According to ML-r2SCAN meta-GGA, V2CoC in R3m has an average imaginary part of the interband relative permittivity (800–2500 nm) of 56.5.
At the ML-r2SCAN+rVV10 level, CaMg2Bi2(0001) [P-3m1]/Cs2GeF6(111) [Fm-3m] shows a minimum atom–atom distance between film and substrate of 2.14 Å.
According to ML-r2SCAN meta-GGA, SmMnFeGa6 in Imm2 has an atomic volume of 17.0 A^3/atom.
At the ML-r2SCAN+rVV10 level, C12H12Cl2CoP2 in P-1 shows an estimated smallest direct band-gap energy Eg,dir of 1.81 eV.